Compound & Space group & System & Functional & Remark & Result \\
\hline
HfO$_2$-TiO$_2$-Al$_2$O$_3$ glass (molar ratio 51.3:41.7:7) & - & - & ML-r2SCAN+rVV10 & a learned potential made the glass & ΔE$_f$ -3.50 eV per atom \\
Sr$_2$Ca$_2$As$_2$O & I4/mmm, #139 & (103) face & ML-r2SCAN & - & γ$_{surf}$ 0.93 J/m2 \\